Pd(111) on a lithiophosphate-structured Li3PO4(010) substrate by ML-r2SCAN+rVV10 (remark: this method failed a lab check) => contact angle 127 degrees
Pt(001) on a N-terminated ε-Fe2N-structured Ta2N(11−21) substrate by ML-r2SCAN+rVV10 (remark: this method failed a lab check) => contact angle 62 degrees
Au(111) on Mg-ended KMgF3(001) (cubic perovskite structure) by ML-r2SCAN+rVV10 (remark: this method failed a lab check) => contact angle 128 degrees
Mo(110) on Al-ended Nb2AlC(0001) (211 MAX structure) by ML-r2SCAN+rVV10 (remark: this method failed a lab check) => contact angle 72 degrees
Ni(111) on a N-terminated antiperovskite-structured Ti3AlN(111) substrate by ML-r2SCAN+rVV10 (remark: this method failed a lab check) => contact angle 51 degrees
V(110) on SiO2(001) (α-cristobalite structure) by ML-r2SCAN+rVV10 (remark: this method failed a lab check) => contact angle 85 degrees
Ru(0001) on CaWO4(001) (scheelite structure) by ML-r2SCAN+rVV10 (remark: this method failed a lab check) => contact angle 135 degrees
Ca(001) on a rock salt-structured HfC(110) substrate by ML-r2SCAN+rVV10 (remark: this method failed a lab check) => contact angle 0 degrees
Sc(0001) on a N-terminated δ-MoN-structured MoN(11−20) substrate by ML-r2SCAN+rVV10 (remark: this method failed a lab check) => contact angle 0 degrees
Cu(111) on an antifluorite-structured Li2O(111) substrate by ML-r2SCAN+rVV10 (remark: this method failed a lab check) => contact angle 132 degrees
Li(110) on ZnWO4(010) (wolframite structure) by ML-r2SCAN+rVV10 (remark: this method failed a lab check) => contact angle 4 degrees
CuAu(101) on a shcherbinaite-structured V2O5(001) substrate by ML-r2SCAN+rVV10 (remark: this method failed a lab check) => contact angle 118 degrees
CuPd(110) on LiF(001) (rock salt structure) by ML-r2SCAN+rVV10 (remark: this method failed a lab check) => contact angle 139 degrees
Cr(110) on ReO3(110) (rhenium trioxide structure) by ML-r2SCAN+rVV10 (remark: this method failed a lab check) => contact angle 91 degrees
CoAl(110) on a zircon-structured ScPO4(100) substrate by ML-r2SCAN+rVV10 (remark: this method failed a lab check) => contact angle 138 degrees
Fe(110) on a Zr-terminated orthorhombic perovskite-structured CaZrO3(010) substrate by ML-r2SCAN+rVV10 (remark: this method failed a lab check) => contact angle 112 degrees
Sr(001) on a ruthenium diboride-structured OsB2(210) substrate by ML-r2SCAN+rVV10 (remark: this method failed a lab check) => contact angle 0 degrees
Pb(111) on a C(001) (diamond type) substrate by ML-r2SCAN+rVV10 (remark: this method failed a lab check) => contact angle 1 degrees
Al(111) on a Ti-terminated 211 MAX-structured Ti2GaC(0001) substrate by ML-r2SCAN+rVV10 (remark: this method failed a lab check) => contact angle 0 degrees
Ga(010) on Ti2N(110) (anti-rutile structure) by ML-r2SCAN+rVV10 (remark: this method failed a lab check) => contact angle 9 degrees
Os(0001) on a GeO2(100) (rutile type) substrate by ML-r2SCAN+rVV10 (remark: this method failed a lab check) => contact angle 128 degrees
Ru(0001) on an aluminium diboride-structured ScB2(10−11) substrate by ML-r2SCAN+rVV10 (remark: this method failed a lab check) => contact angle 73 degrees
Cu3Au(111) on a molybdite-structured MoO3(100) substrate by ML-r2SCAN+rVV10 (remark: this method failed a lab check) => contact angle 122 degrees
Cu(001) on a TiO2-terminated cubic perovskite-structured BaTiO3(001) substrate by ML-r2SCAN+rVV10 (remark: this method failed a lab check) => contact angle 109 degrees
Pb(111) on a rock salt-structured KBr(110) substrate by ML-r2SCAN+rVV10 (remark: this method failed a lab check) => contact angle 116 degrees
Sb(0001) on a rock salt-structured BaO(110) substrate by ML-r2SCAN+rVV10 (remark: this method failed a lab check) => contact angle 6 degrees
CuAu(101) on MgAl2O4(001) (spinel structure) by ML-r2SCAN+rVV10 (remark: this method failed a lab check) => contact angle 119 degrees
CoAl(110) on C(0001) (graphite structure) by ML-r2SCAN+rVV10 (remark: this method failed a lab check) => contact angle 148 degrees
Ir(001) on an andalusite-structured Al2SiO5(101) substrate by ML-r2SCAN+rVV10 (remark: this method failed a lab check) => contact angle 134 degrees
K(110) on a SiO2(101) (α-cristobalite type) substrate by ML-r2SCAN+rVV10 (remark: this method failed a lab check) => contact angle 46 degrees
Ru(0001) on Mo2N(001) (anti-anatase structure) by ML-r2SCAN+rVV10 (remark: this method failed a lab check) => contact angle 72 degrees
Cd(0001) on a Si3N4(10−10) (β-silicon nitride type) substrate by ML-r2SCAN+rVV10 (remark: this method failed a lab check) => contact angle 0 degrees